Machine-learning estimates, not calculations

Q: What does ML-r2SCAN+rVV10 give for orthorhombic SrSn(111) deposited on cubic GaP(110) (remark: this method failed a lab check: work of separation)?
A: The W$_{sep}$ is 1.08 J/m2.

Q: What does ML-r2SCAN+rVV10 give for C2/m TiO(20-1) on P-6m2 NbN(10-12)?
A: The W$_{sep}$ is 3.76 J/m2.

Task: estimate the ML-r2SCAN+rVV10 result for orthorhombic WTe$_{2}$(001) deposited on cubic TmAu(110).
Answer: W$_{sep}$ 1.26 J/m2

Task: estimate the ML-r2SCAN+rVV10 result for NaCl-type PaAs(100) deposited on monoclinic Bi$_{2}$In$_{4}$S$_{9}$(100) (remark: this method failed a lab check: work of separation).
Answer: W$_{sep}$ 0.92 J/m2